# Learned estimates of DFT results

* non-crystalline La₀.₅Zr₀.₃₁Hf₀.₁₉O₀.₉₇N₀.₅₂: ML-r²SCAN+rVV10 (remark: a learned potential made the glass) Young's modulus 99 GPa
* (100) Sr₂IrCr surface (Pnma, No. 62): an ML model of the study of adsorption in HSE06+D4 (starting from r²SCAN's structures) adsorption energy of OH by HSE06+D4 -2.2 eV
* (010) La₄In₂Co₂MoO₁₃ surface (Cc, No. 9): ML-r²SCAN+U surface energy 1.1 J/m2
* crystalline MgN deposited on HfO₂, with 2 interfacial O atoms per nm²: ML-r²SCAN (remark: a learned potential made the glass) unrelaxed work of separation 3.7 J/m²
* CaZrF₆ (R-3, No. 148): ML-r²SCAN+U electron effective mass 8 m_e
* Ag₂GaBTe₄ (I-42m, No. 121): ML-r²SCAN+rVV10 bulk modulus 56 GPa
* K2ZnGeS4 (Pmn21): ML-r²SCAN, without spin-orbit coupling, over all directions electron effective mass 0.5 m_e
* V6CrCo (Pm-3), (210) surface: ML-RPBE adsorption energy of CH3 by RPBE -0.1 eV
* crystalline Mo3YN4 on amorphous HfSiO4: ML-r²SCAN (remark: a learned potential made the glass; this method failed a lab check) effective work function 3.9 eV
* Ta(110) [Im-3m] on a TlCl₃(010) [Cmcm] substrate, coincidence cell 2: ML-r²SCAN+rVV10 with HSE06 band edges (remark: this method failed a lab check) electron barrier 0.0 eV
* M-LiTa₃O₈, Re(Ta) defect: ML-r²SCAN with HSE06 band edges (remark: further charges may be stable) transition level above valence band (0/-1) 3.7 eV
* Cs3(Ga12H12)Cl (R-3m): ML-r²SCAN static dielectric constant 9
* Y₁₃Cu₂Te₇S (P-4, No. 81): ML-r²SCANh formation energy -1.3 eV/atom
* CrSbS₃ (Pnma, No. 62): ML-r²SCAN+rVV10 and PBEsol+U static dielectric constant 30
* amorphous Pt58Nb42 oxide: ML-r²SCAN (remark: a learned potential made the glass) static dielectric constant 19
* CuF(OH) (2L): ML-r²SCAN+rVV10 (remark: this method failed a lab check) work of separation 0.86 J/m²